ML-r2SCAN+rVV10 gives monoclinic Bi2GaBa2BS8(10-1) surface [P21/m, no. 11] (from the bulk band edges) a VBM depth below vacuum of 5.25 eV.
ML-HSE06 predicts that monoclinic CdLiKSbS4 [C2, no. 5] has an estimated electronic band gap of 2.23 eV.